Machine-learning estimates for known or invented materials.

| Crystal | Method | Remark | Estimated optical gap E<sub>opt</sub> from Tauc extrapolation [eV] |
|---|---|---|---|
| amorphous Ge<sub>0.22</sub>As<sub>0.62</sub>Se<sub>0.16</sub> | ML-r2SCAN with HSE06's shift | a learned potential made the glass; this method failed a lab check | 0.77 |
| amorphous As65Al22Zr13 oxide | ML-r2SCAN with HSE06's shift | a learned potential made the glass; this method failed a lab check | 4.96 |
| amorphous Al53Si28Zr19 oxide | ML-r2SCAN with HSE06's shift | a learned potential made the glass; this method failed a lab check | 5.65 |
| amorphous Ge13Sn13Se74 | ML-r2SCAN with HSE06's shift | a learned potential made the glass; this method failed a lab check | 1.38 |
| amorphous Al<sub>0.82</sub>B<sub>0.1</sub>Zr<sub>0.08</sub>O<sub>1.54</sub> | ML-r2SCAN with HSE06's shift | a learned potential made the glass; this method failed a lab check | 5.69 |
| amorphous Al<sub>0.52</sub>Bi<sub>0.45</sub>Zr<sub>0.03</sub>O<sub>1.515</sub> | ML-r2SCAN with HSE06's shift | a learned potential made the glass; this method failed a lab check | 3.68 |
| amorphous Sr<sub>0.2</sub>Na<sub>0.05</sub>Si<sub>0.1</sub>S<sub>0.65</sub> | ML-r2SCAN with HSE06's shift | a learned potential made the glass; this method failed a lab check | 3.09 |
| amorphous boron strontium oxynitride (Sr/(B+Sr) = 0.49, N/(N+O) = 0.28) | ML-r2SCAN with HSE06's shift | a learned potential made the glass; this method failed a lab check | 4.44 |
| a-SiCaTaOx (Si:Ca:Ta = 77:17:6) | ML-r2SCAN with HSE06's shift | a learned potential made the glass; this method failed a lab check | 5.95 |
| amorphous Ga<sub>0.29</sub>As<sub>0.19</sub>Te<sub>0.52</sub> | ML-r2SCAN with HSE06's shift | a learned potential made the glass; this method failed a lab check | 0.88 |
| amorphous Sb<sub>0.36</sub>Te<sub>0.43</sub>Se<sub>0.21</sub> | ML-r2SCAN with HSE06's shift | a learned potential made the glass; this method failed a lab check | 0.80 |
| amorphous tantalum calcium oxynitride (Ca/(Ta+Ca) = 0.29, N/(N+O) = 0.55) | ML-r2SCAN with HSE06's shift | a learned potential made the glass; this method failed a lab check | 3.25 |
| amorphous Si<sub>0.64</sub>B<sub>0.27</sub>Al<sub>0.09</sub>O<sub>1.82</sub> | ML-r2SCAN with HSE06's shift | a learned potential made the glass; this method failed a lab check | 7.77 |
| amorphous Hf<sub>0.74</sub>Si<sub>0.1</sub>Al<sub>0.08</sub>Ti<sub>0.08</sub>O<sub>1.96</sub> | ML-r2SCAN with HSE06's shift | a learned potential made the glass; this method failed a lab check | 4.45 |
| amorphous Ba<sub>0.68</sub>Hf<sub>0.32</sub>O<sub>1.32</sub> | ML-r2SCAN with HSE06's shift | a learned potential made the glass; this method failed a lab check | 4.54 |
| amorphous Ga<sub>0.51</sub>Si<sub>0.17</sub>Sb<sub>0.16</sub>Te<sub>0.16</sub> | ML-r2SCAN with HSE06's shift | a learned potential made the glass; this method failed a lab check | 0.65 |
| amorphous Si70P19Ta11 oxide | ML-r2SCAN with HSE06's shift | a learned potential made the glass; this method failed a lab check | 5.63 |
| amorphous La<sub>0.53</sub>Si<sub>0.19</sub>Al<sub>0.16</sub>Hf<sub>0.12</sub>O<sub>1.655</sub> | ML-r2SCAN with HSE06's shift | a learned potential made the glass; this method failed a lab check | 5.76 |
| amorphous Ge<sub>0.25</sub>As<sub>0.03</sub>Te<sub>0.15</sub>S<sub>0.57</sub> | ML-r2SCAN with HSE06's shift | a learned potential made the glass; this method failed a lab check | 1.63 |
| amorphous As<sub>0.03</sub>Te<sub>0.38</sub>Se<sub>0.59</sub> | ML-r2SCAN with HSE06's shift | a learned potential made the glass; this method failed a lab check | 0.85 |
| amorphous tantalum lutetium oxynitride (Lu/(Ta+Lu) = 0.5, N/(N+O) = 0.5) | ML-r2SCAN with HSE06's shift | a learned potential made the glass; this method failed a lab check | 3.28 |
| amorphous As<sub>0.04</sub>Se<sub>0.13</sub>S<sub>0.83</sub> | ML-r2SCAN with HSE06's shift | a learned potential made the glass; this method failed a lab check | 2.25 |
| amorphous Si<sub>0.69</sub>Sn<sub>0.19</sub>Hf<sub>0.12</sub>O<sub>2</sub> | ML-r2SCAN with HSE06's shift | a learned potential made the glass; this method failed a lab check | 4.87 |
| amorphous Si<sub>0.55</sub>Ti<sub>0.28</sub>B<sub>0.17</sub>O<sub>1.915</sub> | ML-r2SCAN with HSE06's shift | a learned potential made the glass; this method failed a lab check | 4.81 |
| amorphous Si<sub>0.09</sub>Te<sub>0.58</sub>S<sub>0.33</sub> | ML-r2SCAN with HSE06's shift | a learned potential made the glass; this method failed a lab check | 0.68 |
| amorphous hafnium silicon oxynitride (Si/(Hf+Si) = 0.2, N/(N+O) = 0.22) | ML-r2SCAN with HSE06's shift | a learned potential made the glass; this method failed a lab check | 4.12 |
| amorphous Si80W20 oxide | ML-r2SCAN with HSE06's shift | a learned potential made the glass; this method failed a lab check | 4.74 |
| amorphous Ag<sub>0.23</sub>Si<sub>0.66</sub>Te<sub>0.11</sub> | ML-r2SCAN with HSE06's shift | a learned potential made the glass; this method failed a lab check | 0.71 |
| amorphous Ge<sub>0.1</sub>Sb<sub>0.37</sub>Se<sub>0.53</sub> | ML-r2SCAN with HSE06's shift | a learned potential made the glass; this method failed a lab check | 1.04 |
| amorphous Ge<sub>0.09</sub>As<sub>0.14</sub>Te<sub>0.38</sub>Se<sub>0.39</sub> | ML-r2SCAN with HSE06's shift | a learned potential made the glass; this method failed a lab check | 0.98 |
| amorphous Sn50Se50 oxide | ML-r2SCAN with HSE06's shift | a learned potential made the glass; this method failed a lab check | 3.35 |
| amorphous tin boron oxynitride (B/(Sn+B) = 0.06, N/(N+O) = 0.84) | ML-r2SCAN with HSE06's shift | a learned potential made the glass; this method failed a lab check | 1.51 |